Estimates, from a fitted model

Columns: ML-estimated band-gap energy [electronvolts]; ML-estimated incompressibility [gigapascals]; ML-estimated heat of formation [eV/atom]; ML-estimated thermal conductivity [W/m·K]
CdSi₀.₉Ge₀.₁As₂ = 1.4 73 -0.18 3.6
AlInCsS3 = 3.1 21.2 -1.3 0.80
CsAlSb2O7 = 4.0 101 -2.1 2.6
Ca2YAg5Te6 = 1.1 43.8 -0.8 0.48
Ti2MnCoO6 = 2.0 169 -2.7 3.0
Sb₀.₅₄P₀.₄₆ = 0.8 41.6 -0.02 9
Al₀.₈₃Cd₀.₁₇As₀.₈Te₀.₂ = 2.0 67 -0.55 6.5
Ga₀.₉₂Sb₁.₀₈Te₀.₀₃ = 0.67 56 -0.20 10
Sr₂CoN₂ [#2] = 1.0 68 -0.68 3.5
Rb₂Mg₀.₉₄Cd₀.₀₆Ge₃Se₈ = 2.2 19.9 -0.79 0.63
In₀.₁₉B₀.₈₁P = 1.9 140 -0.35 44
SbH₂NF₁₀ = 5.4 9.3 -1.6 1.1
CsSe₂Au = 1.6 16.1 -0.64 0.59
Al₄SnSe₇ = 2.9 29.2 -1.0 1.1
PtSeS = 0.9 49.6 -0.38 15
Ba₂Se₀.₈Ge₀.₂Si₂O₇ = 4.8 76 -3.0 1.6
Ba₂As₁.₆₂Bi₀.₃₈Se₅ = 1.3 31.0 -1.1 0.48
Si0.99Mg0.01Ge = 1.1 82 -0.03 56
Sm₃NiSe₃Br₅ = 1.5 33.5 -1.8 0.8
Ni0.15Mg0.85O = 4.7 165 -2.8 14
RbVGe₂O₇ = 3.1 67 -2.1 1.9
Mg₀.₆₂Ca₀.₃₈S = 4.7 67 -2.0 5.4
Ge0.927Pb0.103O [Fm-3m] = 2.3 47.3 -1.3 1.9
Ba₂Ca₂Y₂Si₄O₁₅ = 6.6 103 -3.5 2.1